The (21-31) facet of ZnAgHf (P-6m2) was studied in ML-r2SCAN+rVV10, where its work function equals 4.14 eV. Within ML-DFT-r2SCAN, the (110) surface of PdCuBe4 (F-43m) is found to have a work function of 4.78 eV. Within ML-DFT-r2SCAN, the (100) facet of Rh6Pr2B (Fm-3m) is found to have a work function of 3.75 eV. The (001) facet of NbNi3Sc3YCs (I-4m2) was studied in ML-DFT-r2SCAN, where its work function equals 1.84 eV.